Machine-learning estimates, not calculations

At the ML-estimated r2SCAN level, mobile interstitial S [0] in LaAlO3 (rhombohedral) shows a diffusion barrier of 1.25 eV.

According to ML-estimated HSE06, Cr interstitial, q = +2 in SnO (P4/nmm) (tetragonal) has a diffusion barrier of 0.72 eV.

According to ML-estimated HSE06, substitutional gallium on the zinc sublattice next to a Ge_Zn substitution in wurtzite ZnO (remark: shallow levels aren't counted) has a ε(+2/+1) above the valence band maximum of 2.01 eV.

At the surrogate HSE06 level, an In atom occupying an Al site next to substitutional Li on the Al sublattice in α-Al2O3 (R-3c) shows a binding energy (attraction positive) for In_Al(0) + Li_Al(0) → In_Al–Li_Al(0) of 0.31 eV.

According to estimated HSE06, the nearest-neighbour configuration of C at a site normally held by O and a vacant O site in C-type Sc2O3 has an energy gain upon C_O(0) + v_O(+2) → C_O–v_O(+2) of 0.77 eV.

According to ML-estimated HSE06, a vacancy of O next to interstitial Na in hafnon (HfSiO4) (remark: shallow levels aren't counted) has a 0/-1 level, VBM-referenced of 5.84 eV.

According to ML-estimated HSE06, C on Ga's site next to interstitial Ga in beta-Ga2O3 (C2/m) (remark: shallow levels aren't counted) has an energy of the +1/0 transition above the valence band top of 3.85 eV.

At the estimated r2SCAN level, B interstitial carrying total charge +1 in quartz-type GeO2 shows a long-range migration barrier of 1.76 eV.